A fitted model's guesses for possibly hypothetical materials.

Calculations on Zr12TlInC6Te4 in P-6 with ML-r2SCAN yield a density of 7.47 g/cm³. Calculations on Sc18VCr3Co3As10 in R3m with ML-r2SCAN yield a permittivity at 633 nm (ε2) of 15.0. Calculations on Au9Zn2Sc in P4/mmm with ML-r2SCAN yield an elastic constant (C44) of 31.1 GPa. Calculations on TaPd2Te3 in Cmmm with ML-r2SCAN+rVV10 yield a mean sound speed of 1.55 km/s.